InP/InGaSb (In content 6.25%) heterojunction, coherently strained to (001)-oriented InP; ML-HSE06 with spin–orbit coupling (remark: this method failed a lab check); Ev(first layer) - Ev(second layer): -1.29 eV
Al0.125Ga0.875P/AlP on GaAs(001); ML-HSE06 with spin–orbit coupling (remark: this method failed a lab check); Ev(first layer) - Ev(second layer): 0.54 eV
In0.75Ga0.25As0.75Sb0.25/AlAs0.25Sb0.75 on In0.75Al0.25As(110); ML-HSE06 with spin–orbit coupling (remark: this method failed a lab check); Ev(first layer) - Ev(second layer): 0.20 eV
AlGaAs (Al content 81.25%)/InGaP (In content 62.5%) heterojunction, coherently strained to (001)-oriented AlP0.9375Sb0.0625; ML-HSE06 with spin–orbit coupling (remark: this method failed a lab check); Ev(first layer) - Ev(second layer): -0.02 eV
In0.1875Al0.75Ga0.0625As/InGaP (In content 12.5%) heterojunction, coherently strained to (001)-oriented GaAs; ML-HSE06 with spin–orbit coupling (remark: this method failed a lab check); Ev(first layer) - Ev(second layer): -0.01 eV
InAlSb (In content 37.5%)/InGaSb (In content 68.75%) heterojunction, coherently strained to (001)-oriented InSb; ML-HSE06 with spin–orbit coupling (remark: this method failed a lab check); Ev(first layer) - Ev(second layer): -0.20 eV
InAlAs (In content 6.25%)/CdSe heterojunction, coherently strained to (001)-oriented GaAs; ML-HSE06 with spin–orbit coupling (remark: this method failed a lab check); Ev(first layer) - Ev(second layer): 0.23 eV
In0.375Al0.5625Ga0.0625N/GaN heterojunction, coherently strained to (0001)-oriented ZnO; ML-HSE06 with spin–orbit coupling (remark: this method failed a lab check); Ev(first layer) - Ev(second layer): 0.01 eV
Zn0.3125Mg0.6875S0.625Se0.375/HgMgS (Hg content 12.5%) heterojunction, coherently strained to (001)-oriented ZnSe; ML-HSE06 with spin–orbit coupling (remark: this method failed a lab check); Ev(first layer) - Ev(second layer): 0.35 eV
ZnCdTe (Zn content 6.25%)/CdSTe (Te content 68.75%) heterojunction, coherently strained to (001)-oriented CdTe; ML-HSE06 with spin–orbit coupling (remark: this method failed a lab check); Ev(first layer) - Ev(second layer): 0.08 eV
In0.9375Al0.0625As0.5625P0.4375/Ge heterojunction, coherently strained to (001)-oriented InP; ML-HSE06 with spin–orbit coupling (remark: this method failed a lab check); Ev(first layer) - Ev(second layer): -0.74 eV
Hg0.625Zn0.375Se0.125Te0.875/Hg0.625Cd0.375S0.375Te0.625 heterojunction, coherently strained to (001)-oriented Zn0.4375Cd0.5625Te; ML-HSE06 with spin–orbit coupling (remark: this method failed a lab check); Ev(first layer) - Ev(second layer): 0.17 eV